Predictions of a model fitted to DFT (not simulated directly).

formula & space group & system & method & remark & result \\
\hline
LiMnAlF6 & P-31c & - & ML-HSE & - & predicted bandgap 6.72 eV \\
Mg3CdTe3Se & P-4m2 & temperature: 300 & ML-r²SCAN & - & κL (avg., isotopically pure, 300 K, r2SCAN-BTE) 6.9 W m-1 K-1 \\
orthorhombic potassium sulfocyanide & - & - & ML-r²SCAN & - & bulk modulus B 17.7 GPa \\
melt-quenched amorphous germanium-arsenic-antimony-tellurium-selenium (8 at.% Ge, 24 at.% As, 14 at.% Sb, 33 at.% Te and 21 at.% Se) & - & - & ML-r2SCAN+D3 & a learned potential made the glass & formation energy per atom 0.01 eV atom⁻¹ \\